Estimated by a model fitted to DFT

compound & space group & case & functional & remark & result \\
\hline
tetragonal rutile SnO$_2$ & - & La replacing Sn complexed with interstitial Fe & ML-predicted HSE06 & - & binding energy E$_b$ ((La$_{Sn}$–Fe$_{i}$)$^{×}$ from La$_{Sn}$′ + Fe$_{i}^{•}$, energy released on pairing) 0.78 eV \\
cubic Sc$_2$O$_3$ & Ia$\bar{3}$ & Ga replacing Sc complexed with Si replacing Sc & ML-estimated HSE06 & shallow levels aren't counted & charge-state transition level (-/3-) referenced to the VBM 5.39 eV \\
β-Ga$_2$O$_3$ & - & Hf interstitial migration, 2+ charge state & estimated r²SCAN & - & migration barrier 1.78 eV \\
wurtzite GaN & - & interstitial Cr complexed with interstitial O & estimated HSE06 & - & binding energy E$_b$ (neutral pair from neutral constituents, energy released on pairing) 1.99 eV \\
2H-WS$_2$ & P6$_3$/mmc & interstitial Be complexed with interstitial vanadium & ML-estimated HSE06 & shallow levels aren't counted & charge-state transition level (+/0) referenced to the VBM 1.21 eV \\
monoclinic HfO$_2$ & P2$_1$/c & Cd replacing Hf complexed with Sr replacing Hf & ML-HSE06 & shallow levels aren't counted & charge-state transition level (+/0) referenced to the VBM 0.39 eV \\
monoclinic ZrO2 & P21/c & N on O's site next to interstitial Cl & ML-HSE06 & shallow levels aren't counted & charge-state transition level (3+/2+) referenced to the VBM 1.48 eV \\
quartz (SiO$_2$) & P3$_2$21 & P replacing Si complexed with interstitial Cu & estimated HSE06 & shallow levels aren't counted & charge-state transition level (0/2-) referenced to the VBM 7.15 eV \\
zircon (ZrSiO$_4$) & - & Lu replacing Zr complexed with interstitial Li & ML-predicted HSE06 & - & binding energy E$_b$ (neutral pair from neutral constituents, energy released on pairing) 6.27 eV \\
sinoite (Si$_2$N$_2$O) & - & Mo replacing Si complexed with a N vacancy & ML-predicted HSE06 & - & binding energy E$_b$ (neutral pair from neutral constituents, energy released on pairing) 2.54 eV \\
4H-SiC & P63mc & Cl on C's site next to interstitial Cu & ML-HSE06 & shallow levels aren't counted & charge-state transition level (+/0) referenced to the VBM 2.48 eV \\
2H-MoS$_2$ & - & Se replacing S complexed with interstitial Na & ML-HSE06 & - & binding energy E$_b$ (Fermi level in the middle of the gap, energy released on pairing) -0.06 eV \\
rutile TiO2 & P42/mnm & In on Ti's site next to interstitial C & surrogate HSE06 & - & binding energy E$_b$ (Fermi level at the host's own trapped hole's level, energy released on pairing) 0.24 eV \\
ordered Hf$_{0.5}$Zr$_{0.5}$O$_2$ & Pc & N replacing O complexed with interstitial Li, alloy in an ordered configuration & ML-HSE06 & shallow levels aren't counted & charge-state transition level (0/2-) referenced to the VBM 5.39 eV \\
diamond (C) & - & substitutional Si impurity complexed with interstitial Cl & estimated HSE06 & - & binding energy E$_b$ (Fermi level at the conduction band minimum, energy released on pairing) 0.58 eV \\
ZnGaInO$_4$ & P2/m & Li replacing Zn complexed with interstitial Na, alloy in an ordered configuration & ML-estimated HSE06 & - & binding energy E$_b$ (Fermi level in the middle of the gap, energy released on pairing) 0.65 eV \\
diamond-cubic Ge & Fd-3m & Cu on Ge's site next to interstitial Li & estimated HSE06 & - & binding energy E$_b$ (neutral pair from neutral constituents, energy released on pairing) 1.31 eV \\
zincblende BAs & - & migration of the Ba$_{B}$–V$_{B}$ pair, 2- charge state & surrogate HSE06 & - & migration barrier 3.97 eV \\
c-Si & - & substitutional Al impurity complexed with a substitutional Ga impurity & ML-estimated HSE06 & - & binding energy E$_b$ ((Al$_{Si}$–Ga$_{Si}$)′′ from Al$_{Si}$′ + Ga$_{Si}$′, energy released on pairing) -0.67 eV \\
zincblende AlAs & - & migration of the F$_{As}$–V$_{As}$ pair, 3+ charge state & surrogate r²SCAN & - & migration barrier 2.38 eV \\
2H-WSe$_2$ & - & Ga replacing W complexed with N replacing Se & surrogate HSE06 & - & binding energy E$_b$ ((Ga$_{W}$–N$_{Se}$)′′ from Ga$_{W}$′ + N$_{Se}$′, energy released on pairing) -0.24 eV \\
zinc-blende InP & F-43m & vacancy of P next to interstitial F & ML-estimated HSE06 & shallow levels aren't counted & charge-state transition level (2+/0) referenced to the VBM 0.43 eV \\
MgO & Fm$\bar{3}$m & Hf replacing Mg complexed with Sc replacing Mg & estimated HSE06 & - & binding energy E$_b$ ((Hf$_{Mg}$–Sc$_{Mg}$)′ from Hf$_{Mg}^{×}$ + Sc$_{Mg}^{×}$ + e⁻, energy released on pairing) 0.75 eV \\
beta-Si$_3$N$_4$ & - & S replacing N complexed with Sn replacing Si & ML-HSE06 & - & binding energy E$_b$ ((S$_{N}$–Sn$_{Si}$)′′′ from S$_{N}$′ + Sn$_{Si}$′′, energy released on pairing) 0.37 eV \\